compound  space group  functional  remark  result
amorphous hafnium zirconium yttrium oxynitride (Zr/(Hf+Zr+Y) = 0.4, Y/(Hf+Zr+Y) = 0.14, N/(N+O) = 0.47)  -  ML-r2SCAN+rVV10  a learned potential made the glass  Young's modulus (Y) 148 GPa
Zn2GeO3  C2/c  ML-PBE0  -  high-frequency dielectric constant 3.93
MoReS3Cl  P-1, #2  ML-HSE06  -  predicted energy gap 1.63 eV
Lu14ZnGa2Sn7S32  C2, #5  ML-r2SCAN  -  predicted energy gap 1.60 eV